Estimated by a model fitted to DFT

At the surrogate r²SCAN+rVV10 level, the tetragonal Ti5Te4(100)/cubic YB6(111) interface shows a work of separation of 0.58 J/m².